Approximate values from a learned model for known or invented materials.

formula, symmetry, system, functional, "average LTC at 300 K excluding isotope scattering, from r2SCAN Boltzmann transport calculations [W m-1 K-1]"
monoclinic NaAgGeS3, Cc, temperature: 300, ML-r²SCAN+rVV10, 0.53